Rough figures, taken from calculations and perturbed at random

approximate DFT-r2SCAN gives Br migration by the interstitial mechanism in SrTiO3 [I4/mcm] (tetragonal, charge -1) (remark: r2SCAN's barrier changed by +0.34 eV from the smaller supercell to the larger, so it may not be converged in the cell's size) an Em (3D) of 1.9 eV. approximate DFT-r2SCAN predicts that O hopping between interstitial positions in boron nitride [P6_3/mmc] (hexagonal, net charge 0) has an E_mig within the (0 0 1) plane of 0.64 eV. approximate DFT-r2SCAN predicts that diffusion of the Si_Zn-V_Zn complex in zinc telluride [F-43m] (zinc-blende, net charge 0) has an Em (3D) of 1.65 eV. approximate DFT-HSE06 predicts that diffusion of the N_O-V_O complex in titanium dioxide [I4_1/amd] (anatase, singly positive) (remark: The lowest form's or the saddle's largest moves, in the smaller cell and then in HSE06, add up to over 0.8 Å, so HSE06's value is less sure) has a ΔEm ([0 1 0] direction) of 1.68 eV. approximate DFT-HSE06 predicts that Br migration by the interstitial mechanism in GeO2 [P42/mnm] (rutile, charge +1) has a ΔEm ([0 0 1] direction) of 0.62 eV. approximate DFT-HSE06 predicts that Sn migration by the interstitial mechanism in ZrSiO4 [I41/amd] (zircon-type, charge 0) has a ΔEm ([0 0 1] direction) of 1.22 eV. approximate DFT-r2SCAN predicts that Cr migration by the interstitial mechanism in InGaZnO4 [P2/m] (ordered crystalline, charge +3, unpaired electrons: 3) (remark: r2SCAN's barrier changed by +0.41 eV from the smaller supercell to the larger, so it may not be converged in the cell's size) has a ΔEm ([0 1 0] direction) of 1.18 eV. approximate DFT-r2SCAN gives Zr hopping between interstitial positions in cadmium telluride [F-43m] (zinc-blende, net charge +4) an Em (3D) of 1.33 eV.